Machine-learning estimates, not calculations

{"compound": "TaC(100) (Fm3̄m) on ThTe(110) (Pm3̄m)", "method": "ML-estimated r2SCAN+rVV10", "interface separation energy [J/m²]": 1.71}
{"compound": "Hf₂Si(001) (I4/mcm) on TaIr₃(111) (Pm3̄m)", "method": "ML-estimated r2SCAN+rVV10", "interface separation energy [J/m²]": 5.1}
{"compound": "R-3m AgScO2(0001) on F-43m AlAs(110)", "method": "ML-estimated r2SCAN+rVV10", "interface separation energy [J/m²]": 1.84}
{"compound": "Au(111) (Fm3̄m) on Lu₂WO₆(101) (P2/c)", "method": "ML-estimated r2SCAN+rVV10", "remark": "this method failed a lab check: work of separation", "interface separation energy [J/m²]": 0.94}